ML-DFT (r2SCAN) predicts that Ba$_2$Pd$_4$GaAs$_3$ [P$\bar{4}$m2] has a width of hyperbolic range of 0.000 eV. ML-DFT (r2SCAN) gives Sr$_2$Pt$_4$AuBi$_3$ [P$\bar{3}$m1] a width of hyperbolic range of 0.000 eV. ML-DFT (r2SCAN) gives Ca$_3$Al$_3$Sn [C2/m] a width of hyperbolic range of 0.001 eV. ML-DFT (r2SCAN) gives Y$_2$MnZn$_6$ [P6/mmm] a width of hyperbolic range of 0.000 eV. ML-DFT (r2SCAN) gives SrTa$_3$N$_4$ [P6$_3$/mmc] a width of hyperbolic range of 0.102 eV. ML-DFT (r2SCAN) predicts that Ba$_2$Cu$_3$Ga [Pmm2] has a width of hyperbolic range of 0.000 eV. ML-DFT (r2SCAN) gives Ba2SrMg6Cu2Sn6Au4 [P-1] a width of hyperbolic range of 0.000 eV. ML-DFT (r2SCAN) gives DyHg$_7$ [I4/mmm] a width of hyperbolic range of 0.000 eV.